Wherever a method is named below, the value is a machine-learned estimate of what it would give, not a calculation or measurement. Some random noise has been added.

Result for a complex of an extra Sc atom between lattice sites and the C-on-S substitution at nearest-neighbour separation in bulk 2H-WS2, ML-predicted HSE06 level, neutral binding energy (referenced to the two isolated neutral defects, positive if pairing is favoured): 2.39 eV.
At the ML-predicted HSE06 level, the defect-defect binding energy for the nearest-neighbour configuration of the B monovacancy and Sb occupying one N site in bulk hexagonal BN (remark: all defects neutral) is 7.35 eV.
In ML-predicted HSE06, the pair binding energy (energy of the isolated neutral defects minus that of the neutral pair) associated with an empty O lattice site immediately neighbouring W occupying one Sn site in rutile SnO2 is 0.36 eV.
For Mn on the Al sublattice as a nearest neighbour of the V_Al defect in Al2O3 (C2/m), we find the ML-predicted HSE06 neutral-pair binding energy to be 2.5 eV.
The ML-predicted HSE06 data give the pair binding energy (energy of the isolated neutral defects minus that of the neutral pair) for a single Al interstitial directly beside Ti at a site normally held by Zn in ZnS as 1.4 eV.
The neutral binding energy (referenced to the two isolated neutral defects, positive if pairing is favoured) that ML-predicted HSE06 assigns to the nearest-neighbour configuration of Bi at a site normally held by As and interstitial Na in BAs (F-43m) is 0.5 eV.
Density functional theory with ML-predicted HSE06 puts the binding energy (separated minus paired, all defects neutral) for a single Se atom replacing S directly beside Na occupying one W site in monolayer WS2 at 0.3 eV.
For Sb at a site normally held by P and Fe on the In sublattice side by side in InP (F-43m), we find the ML-predicted HSE06 pair dissociation energy (energy needed to split the neutral pair into isolated neutral defects) to be 0.3 eV.
